README: all listed values are machine-learned estimates of what the stated method would give and should not be cited as calculations or measurements. Some random noise has been added.

With ML-predicted HSE06, the pair binding energy (energy of the isolated neutral defects minus that of the neutral pair) for one B atom in an interstitial position next to the F_i defect in SiGe (F-43m) is 1.91 eV.
Next is the interface between TiN(001) and rock salt-type NaCl(001) containing 9.0 atoms of S per square nanometre (remark: not checked against measurements), where ML-predicted r2SCAN puts the separation energy per unit area (after relaxation, impurity kept on the side that minimizes the energy) at about 0.1 J/m2.
Property: segregation energy (energy change on moving the dopant from inside the semiconductor to its most stable interface site); system: an interface between amorphous HfO2 and Ge(001) containing Sn substituting for Ge (remark: an idealized interface; a learned potential made the glass); ML-predicted r2SCAN value: -0.22 eV.
The value we adopt for the ML-predicted HSE06 pair binding energy of Cr on the Si sublattice and one Sn atom in place of a host Si atom on neighbouring sites in Si (Fd-3m) (remark: all defects neutral) is 0.3 eV.
The table lists the ML-predicted HSE06 binding energy (cost of moving the two defects far apart, all species neutral) for Cl on the O sublattice directly beside Li occupying one Sc site in bixbyite Sc2O3 as 5.61 eV.
[ML-predicted r2SCAN] The minimum segregation energy (interface minus semiconductor interior, at the most favourable site) for Ge on the Si sublattice at the interface of Ni3B (relaxed from COD 8102955) on Si(110) (remark: an idealized interface) is about 0.2 eV.
Checked the ML-predicted HSE06 pair binding energy (neutral charge states, negative if unbound) for a single Ti atom replacing Si and the Zn_i defect side by side in SiC (F-43m) and got 1.3 eV.
We consider Rh(001) in contact with orthorhombic perovskite-type LaScO3(100) across an interface containing H at an areal density of 6.6 nm^-2 (remark: not checked against measurements), for which the ML-predicted r2SCAN relaxed separation energy per unit area is about 1.1 J/m².
The entry for a single Ni atom replacing Si in the first coordination shell of the Fe_i defect in Si (Fd-3m) records the ML-predicted HSE06 binding energy (drop in energy from two distant neutral defects to one neutral pair) as 2.0 eV.
